Machine-learning estimates, not calculations

I4/mmm Ca2ZnN2(110) on Cmcm CaSO4(001); estimated r2SCAN+rVV10; work of separation: 0.61 J m⁻²
In(001) [I4/mmm] deposited on K$_{3}$OI(100) [Pm-3m]; estimated r2SCAN+rVV10 (remark: this method failed a lab check: work of separation); work of separation: 1.09 J m⁻²
YGe(001) [Cmcm] deposited on K$_{3}$OI(100) [Pm-3m]; estimated r2SCAN+rVV10 (remark: this method failed a lab check: work of separation); work of separation: 1.7 J m⁻²
Zr$_{2}$InN(0001) [P6$_{3}$/mmc] deposited on NbGe$_{2}$(0001) [P6$_{2}$22]; estimated r2SCAN+rVV10; work of separation: 4.19 J m⁻²